Approximate values from a learned model for materials that may not exist.

SrZr0.5Sn0.5O3/CaSnO3 on BiInO3(001) was studied in an ML model of a dielectric-dependent hybrid + SOC (remark: this method failed a lab check), where its electron barrier from the first layer into the second equals -2.4 eV.